Read every value below as a machine-learned estimate of what the stated method would give, not as a calculation or measurement. Some random noise has been added.

For reference, the ML-r2SCAN energy of segregation (dopant at the optimal interface site minus dopant in the semiconductor) for an interface between ScNi2Ga and Si(111) containing the W interstitial (remark: an idealized interface) is -2.50 eV.
We consider one Ru atom in an interstitial position where MnSi meets SiGe(100) (remark: an idealized interface), for which the ML-r2SCAN interfacial dopant segregation energy is -2.2 eV.
Evaluating the pairing energy (positive = bound) for neutral pair from neutral constituents for the nitrogen–iron complex (N_Ge–Fe_i) in zincblende SiGe (atomically ordered alloy) with ML-HSE06 gives 2.0 eV.
Going by ML-r2SCAN+rVV10, the work of separation (relaxed separated slabs minus the joined interface, per unit area, with the impurity on its preferred side) for Au(111) on rock salt-structured KCl(001) with O at 7.7 atoms per nm² where the two meet (remark: this method failed a lab check: a work of adhesion's change between two substrates) should be about 0.52 J/m2.
In this work, the defect-pair binding energy for single-layer MoTe2 containing Ag at a site normally held by Te and Ge occupying one Te site as nearest neighbours (remark: all defects neutral) at the ML-HSE06 level is 1.1 eV.
The segregation energy that ML-r2SCAN assigns to the Fe_i defect at the boundary between SiGe(100) and a film of Ni3Ge (Cu3Au type) (remark: an idealized interface) is -1.8 eV.
Entry for an interface holding Zr at an areal density of 13.7 nm^-2 between Ta(110) and B-type pentoxide-structured Ta2O5(100) (remark: not checked against measurements): ML-r2SCAN impurity-modified work of separation = 2.3 J/m2.
With the ML-r2SCAN functional, the work of separation for the interface between Tl(0001) and molybdenum disilicide-structured MoSi2(101) containing a sheet density of 1.1e15 F atoms per cm² (remark: not checked against measurements) works out to 0.14 J/m2.
Density functional theory with ML-r2SCAN puts the segregation energy for the Co interstitial in the interfacial region of Nb/Si(100) (remark: an idealized interface) at -2.7 eV.
The short answer is that the ML-r2SCAN segregation energy for the Sc5Si3/Si(111) interface with Nb at an interstitial site (remark: an idealized interface) is -2.1 eV.
With ML-HSE06, the E$_b$ for neutral defects (positive if bound) for a Cl interstitial defect next to a Pt interstitial defect in wurtzite aluminium nitride is 4.4 eV.
In this work, the relaxed work of separation (cost per unit area of detaching the film, with the impurity on the more favourable face) for the Sn(100)/W-ended CuAl2-structured W2B(001) interface with an amount of B equivalent to 0.60 ML (remark: this method has passed no lab check, and failed one on pairs that react) at the ML-r2SCAN+rVV10 level is 2.07 J/m2.
Density functional theory with ML-HSE06 puts the binding energy of the complex for neutral defects (positive if bound) for the tungsten-bromine pair (W_i–Br_Ge) in α-germanium at about 2.21 eV.
Entry for Ba(110) on calcium hexaboride-structured LaB6(111) with 2.12 ML of B where the two meet (remark: this method has passed no lab check, and failed one on pairs that react): ML-r2SCAN+rVV10 interfacial work of separation (both surfaces relaxed, impurity retained by the one that binds it more strongly) = 2.13 J/m2.
Turning to an As_Mg-F_i pair in MgO, the ML-HSE06 binding energy (neutral pair from neutral constituents, > 0 is attractive) amounts to about 5.1 eV.
ML-HSE06 puts the association energy for neutral defects (energy cost of separating the pair) for a nickel substitutional on silicon adjacent to tungsten at an interstitial site in zinc-blende SiGe (F-43m, ordered arrangement of the alloy atoms) at about 2.4 eV.
Q: What is the ML-HSE06 incremental interstitial binding energy for the Na interstitial attached to the vacancy-dopant cluster Bi4V in diamond cubic elemental silicon (Fd-3m) (remark: all defects neutral)? A: 0.90 eV.
